Properties predicted by machine learning for possibly hypothetical materials (not simulated directly):

[ML-HSE06] Cs28HgZn7P14 (R-3): estimated electronic band gap = 1.40 eV
[ML-HSE06] SbBrCl2 (P-1): estimated electronic band gap = 3.97 eV
[ML-HSE06] Cu2SeS4I2 (P2/c): estimated electronic band gap = 1.03 eV
[ML-HSE06] Cu16Hg7PdGe8O32 (P-1): estimated electronic band gap = 1.45 eV
[ML-HSE06] ordered PrGe0.5Si0.5 (Cmcm) (remark: 4f levels left out): estimated electronic band gap = 0.00 eV
[ML-HSE06] Ba3Al12S20 (Pm): estimated electronic band gap = 3.47 eV
[ML-HSE06] GaMo4Se8 (R3m): estimated electronic band gap = 0.97 eV
[ML-G0W0 with spin-orbit coupling] TlHfPS5 (P-1): estimated electronic band gap = 3.14 eV
[ML-G0W0 with spin-orbit coupling] Be4ZrN4 (I422): estimated electronic band gap = 3.08 eV
[ML-G0W0 with spin-orbit coupling] NaLiAsF5 (Cm): estimated electronic band gap = 9.16 eV
[ML-HSE06] CsRbGa6C2P4 (Pm): estimated electronic band gap = 1.11 eV
[ML-HSE06] Na2RhF6 (P-31m): estimated electronic band gap = 2.28 eV
[ML-HSE06] MgCa3O4 (Pmn2_1): estimated electronic band gap = 4.85 eV
[ML-HSE06] Fr2NaCuF6 (Fm-3m): estimated electronic band gap = 3.82 eV
[ML-GW (G0W0@r2SCAN)] PdSe (palladium monoselenide) (Fm-3m): estimated electronic band gap = 0.36 eV
[ML-HSE06] C26H36MnO4P2 (P-1): estimated electronic band gap = 4.04 eV
[ML-HSE06] LiHg2AlTe4 (Pmn21): estimated electronic band gap = 1.58 eV
[ML-HSE06] Cs2RbCrH6 (Fm-3m): estimated electronic band gap = 4.63 eV
[ML-HSE06] TeWS2O8 (P-6): estimated electronic band gap = 2.48 eV
[ML-HSE06] K5PuO6 (C2/m): estimated electronic band gap = 3.53 eV
[ML-HSE06] MnTh3(PO4)6 (P1): estimated electronic band gap = 2.23 eV
[ML-HSE06] C10H15ClN4OSZn (P-1): estimated electronic band gap = 3.89 eV
[ML-evGW0] NaLiCeS3 (P21/m): estimated electronic band gap = 2.91 eV
[ML-HSE06] ErOH (R-3m) (remark: 4f levels left out): estimated electronic band gap = 4.38 eV